A fitted model's guesses for real and hypothetical materials (not calculations)

## β-Al0.25In0.25Ga1.5O3/β-AlIn0.25Ga0.75O3 on a (010) β-Al0.5In0.25Ga1.25O3 substrate
an ML model of a dielectric-dependent hybrid+SOC results
remark: this method failed a lab check
ΔEc (β-AlIn0.25Ga0.75O3 relative to β-Al0.25In0.25Ga1.5O3): 0.62 eV

## β-Al1.25In0.25Ga0.5O3/β-Al0.75In0.5Ga0.75O3 on a (001) β-AlIn0.25Ga0.75O3 substrate
an ML model of a dielectric-dependent hybrid+SOC results
remark: this method failed a lab check
ΔEc (β-Al0.75In0.5Ga0.75O3 relative to β-Al1.25In0.25Ga0.5O3): -0.63 eV

## NaNbO3/CaHf0.25Sn0.75O3 on a (001) SrTiO3 substrate
an ML model of a dielectric-dependent hybrid+SOC results
remark: this method failed a lab check
ΔEc (CaHf0.25Sn0.75O3 relative to NaNbO3): 1.88 eV

## Y0.5Bi0.5InO3/Sr0.5Ca0.5Zr0.75Ti0.25O3 on a (001) Sr0.5Ca0.5Zr0.75Ti0.25O3 substrate
an ML model of a dielectric-dependent hybrid+SOC results
remark: this method failed a lab check
ΔEc (Sr0.5Ca0.5Zr0.75Ti0.25O3 relative to Y0.5Bi0.5InO3): -0.50 eV

## SrGeO3/LaAl0.25Ga0.75O3 on La0.5Bi0.5In0.5Lu0.5O3(001)
an ML model of a dielectric-dependent hybrid+SOC results
remark: this method failed a lab check
ΔEc (LaAl0.25Ga0.75O3 relative to SrGeO3): 3.11 eV

## LaInO3/LaAl0.25Sc0.75O3 on KTaO3(001)
an ML model of a dielectric-dependent hybrid+SOC results
remark: this method failed a lab check
ΔEc (LaAl0.25Sc0.75O3 relative to LaInO3): 1.17 eV

## β-In0.25Ga1.75O3/β-Al0.75In0.5Ga0.75O3 on a (001) β-Al0.25In0.25Ga1.5O3 substrate
an ML model of a dielectric-dependent hybrid+SOC results
remark: this method failed a lab check
ΔEc (β-Al0.75In0.5Ga0.75O3 relative to β-In0.25Ga1.75O3): 0.23 eV

## CaHf0.75Sn0.25O3/BaZrO3 on a (001) Sr0.5Ca0.5Zr0.75Ti0.25O3 substrate
an ML model of a dielectric-dependent hybrid+SOC results
remark: this method failed a lab check
ΔEc (BaZrO3 relative to CaHf0.75Sn0.25O3): -1.33 eV

## PbTiO3/Ba0.5Ca0.5HfO3 on LaGaO3(001)
an ML model of a dielectric-dependent hybrid+SOC results
remark: this method failed a lab check
ΔEc (Ba0.5Ca0.5HfO3 relative to PbTiO3): 2.16 eV

## β-Al1.5In0.25Ga0.25O3/β-Al0.75Ga1.25O3 on a (001) β-Al1.5In0.5O3 substrate
an ML model of a dielectric-dependent hybrid+SOC results
remark: this method failed a lab check
ΔEc (β-Al0.75Ga1.25O3 relative to β-Al1.5In0.25Ga0.25O3): -0.23 eV

## NaNbO3/LaScO3 on CaTiO3(001)
an ML model of a dielectric-dependent hybrid+SOC results
remark: this method failed a lab check
ΔEc (LaScO3 relative to NaNbO3): 2.98 eV

## β-Al1.25In0.5Ga0.25O3/β-Al0.25In0.5Ga1.25O3 on a (001) β-Al0.75Ga1.25O3 substrate
an ML model of a dielectric-dependent hybrid+SOC results
remark: this method failed a lab check
ΔEc (β-Al0.25In0.5Ga1.25O3 relative to β-Al1.25In0.5Ga0.25O3): -0.63 eV

## PbTiO3/SrTi0.75Ge0.25O3 on a (001) KTa0.5Nb0.5O3 substrate
an ML model of a dielectric-dependent hybrid+SOC results
remark: this method failed a lab check
ΔEc (SrTi0.75Ge0.25O3 relative to PbTiO3): 0.22 eV

## SrHf0.5Ti0.5O3/KNbO3 on a (001) LaScO3 substrate
an ML model of a dielectric-dependent hybrid+SOC results
remark: this method failed a lab check
ΔEc (KNbO3 relative to SrHf0.5Ti0.5O3): -1.50 eV

## AgNbO3/PbZr0.5Sn0.5O3 on a (001) Ba0.5Sr0.5TiO3 substrate
an ML model of a dielectric-dependent hybrid+SOC results
remark: this method failed a lab check
ΔEc (PbZr0.5Sn0.5O3 relative to AgNbO3): 0.86 eV

## β-Ga2O3/β-AlIn0.25Ga0.75O3 on a (−201) β-Al0.25Ga1.75O3 substrate
an ML model of a dielectric-dependent hybrid+SOC results
remark: this method failed a lab check
ΔEc (β-AlIn0.25Ga0.75O3 relative to β-Ga2O3): 0.63 eV

## BaHf0.5Ge0.5O3/BaGeO3 on a (001) Ba0.5Pb0.5Hf0.5Ti0.5O3 substrate
an ML model of a dielectric-dependent hybrid+SOC results
remark: this method failed a lab check
ΔEc (BaGeO3 relative to BaHf0.5Ge0.5O3): -4.04 eV

## NaSbO3/NaNb0.75Sb0.25O3 on a (001) Ba0.5Pb0.5TiO3 substrate
an ML model of a dielectric-dependent hybrid+SOC results
remark: this method failed a lab check
ΔEc (NaNb0.75Sb0.25O3 relative to NaSbO3): 0.95 eV

## AgSbO3/CaHfO3 on a (001) SrTiO3 substrate
an ML model of a dielectric-dependent hybrid+SOC results
remark: this method failed a lab check
ΔEc (CaHfO3 relative to AgSbO3): 3.95 eV

## KNbO3/YInO3 on a (001) Sr0.5Ca0.5HfO3 substrate
an ML model of a dielectric-dependent hybrid+SOC results
remark: this method failed a lab check
ΔEc (YInO3 relative to KNbO3): 1.86 eV

## LaScO3/Sr0.5Pb0.5Zr0.5Sn0.5O3 on a (001) GdScO3 substrate
an ML model of a dielectric-dependent hybrid+SOC results
remark: this method failed a lab check
ΔEc (Sr0.5Pb0.5Zr0.5Sn0.5O3 relative to LaScO3): -1.50 eV

## β-Al0.75Ga1.25O3/β-Al0.75In0.5Ga0.75O3 on a (010) β-AlGaO3 substrate
an ML model of a dielectric-dependent hybrid+SOC results
remark: this method failed a lab check
ΔEc (β-Al0.75In0.5Ga0.75O3 relative to β-Al0.75Ga1.25O3): -0.97 eV

## β-Al0.5In0.5GaO3/β-Al0.75In0.25GaO3 on a (010) β-Ga2O3 substrate
an ML model of a dielectric-dependent hybrid+SOC results
remark: this method failed a lab check
ΔEc (β-Al0.75In0.25GaO3 relative to β-Al0.5In0.5GaO3): 0.64 eV

## PbHfO3/SrZrO3 on a (001) Sr0.5Pb0.5HfO3 substrate
an ML model of a dielectric-dependent hybrid+SOC results
remark: this method failed a lab check
ΔEc (SrZrO3 relative to PbHfO3): 1.22 eV